Machine-learning estimates, not calculations

Q: What does ML-predicted r2SCAN+rVV10 give for the HoTe(100)/PbSe(100) interface (remark: this method failed a lab check: work of separation)?
A: The work of separation is 1.02 J/m².

Task: estimate the ML-predicted r2SCAN+rVV10 result for Pm-3m Ba3SnO(100) on P-4m2 AlGaAs2(112) [zincblende (110)] (remark: this method failed a lab check: work of separation).
Answer: work of separation 1.26 J/m²

Q: What does ML-predicted r2SCAN+rVV10 give for the Sr2Nb5O9(001)/NbAs(103) interface?
A: The work of separation is 1.42 J/m².

Task: estimate the ML-predicted r2SCAN+rVV10 result for the NbTe2(20-1)/CdF2(111) interface (remark: this method failed a lab check: work of separation).
Answer: work of separation 0.4 J/m²

Task: estimate the ML-predicted r2SCAN+rVV10 result for the RbLuO2(10-14)/CaTiO3(100) interface.
Answer: work of separation 0.88 J/m²

Q: What does ML-predicted r2SCAN+rVV10 give for the CuTe(001)/Ir2P(110) interface?
A: The work of separation is 1.31 J/m².

Q: What does ML-predicted r2SCAN+rVV10 give for the LaZn(100)/KLaTe2(11-20) interface (remark: this method failed a lab check: work of separation)?
A: The work of separation is 0.92 J/m².

Task: estimate the ML-predicted r2SCAN+rVV10 result for the TaAs(103)/AlB2-type YSi2(11-20) interface.
Answer: work of separation 1.61 J/m²

Task: estimate the ML-predicted r2SCAN+rVV10 result for the Pt(111)/RhSi(111) interface.
Answer: work of separation 3.95 J/m²

Q: What does ML-predicted r2SCAN+rVV10 give for the AlB2-type YSi2(10-11)/rhombohedral InSe(0001) interface (remark: this method failed a lab check: work of separation)?
A: The work of separation is 0.3 J/m².

Q: What does ML-predicted r2SCAN+rVV10 give for Al(111) bonded to fluorite-structured BaF2(111) (remark: this method failed a lab check: a work of adhesion's change between two substrates)?
A: The work of separation is 0.51 J/m².

Task: estimate the ML-predicted r2SCAN+rVV10 result for the TiO2(100) (P42/mnm)/BiAlO3(11-20) interface.
Answer: work of separation 2.27 J/m²

Q: What does ML-predicted r2SCAN+rVV10 give for Cmcm HfSi2(010) on Pm-3m TmTl(100)?
A: The work of separation is 3.65 J/m².

Q: What does ML-predicted r2SCAN+rVV10 give for the Cs2TeCl6(110)/Ba3MgNb2O9(11-20) interface?
A: The work of separation is 0.68 J/m².

Q: What does ML-predicted r2SCAN+rVV10 give for the FeRh(110)/HfH2(101) interface?
A: The work of separation is 3.05 J/m².

Task: estimate the ML-predicted r2SCAN+rVV10 result for the Ba2ZnN2(101)/HfSiO4(100) interface.
Answer: work of separation 0.52 J/m²

Task: estimate the ML-predicted r2SCAN+rVV10 result for Pm-3m PrMg(111) on Pm-3m NbIr3(100).
Answer: work of separation 4.13 J/m²

Task: estimate the ML-predicted r2SCAN+rVV10 result for the Ni3S2(10-11)/HfW2(100) interface.
Answer: work of separation 3.66 J/m²

Q: What does ML-predicted r2SCAN+rVV10 give for the NbSi2(0001)/CsICl2(01-12) interface (remark: this method failed a lab check: work of separation)?
A: The work of separation is 1.06 J/m².

Task: estimate the ML-predicted r2SCAN+rVV10 result for the HfSi(210)/Si2N2O(110) interface (remark: this method failed a lab check: work of separation).
Answer: work of separation 2.07 J/m²

Q: What does ML-predicted r2SCAN+rVV10 give for the SiTe2(0001)/MgCu2(110) interface?
A: The work of separation is 1.71 J/m².

Task: estimate the ML-predicted r2SCAN+rVV10 result for the LuIr2(110)/AgInTe2(110) interface (remark: this method failed a lab check: work of separation).
Answer: work of separation 2.33 J/m²

Q: What does ML-predicted r2SCAN+rVV10 give for the GaF3(01-12)/SiO2(001) (P41212) interface?
A: The work of separation is 2.58 J/m².

Q: What does ML-predicted r2SCAN+rVV10 give for the Pd2Si(11-21)/YbPd(111) interface?
A: The work of separation is 2.78 J/m².

Q: What does ML-predicted r2SCAN+rVV10 give for the WC(10-11)/YPd3(111) interface?
A: The work of separation is 3.35 J/m².

Task: estimate the ML-predicted r2SCAN+rVV10 result for the LaMg3(100)/Na2Te(110) interface (remark: this method failed a lab check: work of separation).
Answer: work of separation 0.71 J/m²

Task: estimate the ML-predicted r2SCAN+rVV10 result for the hexagonal NbN(10-10)/FeAs2(101) interface (remark: this method failed a lab check: work of separation).
Answer: work of separation 2.12 J/m²

Q: What does ML-predicted r2SCAN+rVV10 give for Pm-3m MgPd(100) on Fm-3m TbAs(100)?
A: The work of separation is 1.95 J/m².

Q: What does ML-predicted r2SCAN+rVV10 give for the KBr(110)/tetragonal ZrO2(101) interface?
A: The work of separation is 0.51 J/m².

Q: What does ML-predicted r2SCAN+rVV10 give for the V3Si(100)/Cs2ZrCl6(100) interface (remark: this method failed a lab check: work of separation)?
A: The work of separation is 0.43 J/m².

Task: estimate the ML-predicted r2SCAN+rVV10 result for the FeNi(101)/Cu2SnTe3(101) interface.
Answer: work of separation 1.75 J/m²

Q: What does ML-predicted r2SCAN+rVV10 give for Ir(001) bonded to rutile-structured MgF2(101) (remark: this method failed a lab check: a work of adhesion's change between two substrates)?
A: The work of separation is 0.74 J/m².